# Surrogate-model predictions for known or invented materials

We ran ML-r2SCAN+rVV10 on La(001) bonded to LaScO$_{3}$(001) (remark: this method failed a lab check) and found that its work of interfacial separation per unit area is 1.5 J/m2. When Rh(111) bonded to NiSi$_{2}$(111) is calculated with ML-r2SCAN+rVV10 (remark: this method failed a lab check), the work of interfacial separation per unit area is 4.3 J/m2. When AgMg(110) bonded to YVO$_{4}$(110) is calculated with ML-r2SCAN+rVV10 (remark: this method failed a lab check), the work of interfacial separation per unit area is 0.9 J/m2. We ran ML-r2SCAN+rVV10 on Ta(110) bonded to MoC(10$\bar{1}$0) (remark: this method failed a lab check) and found that its work of interfacial separation per unit area is 6.0 J/m2.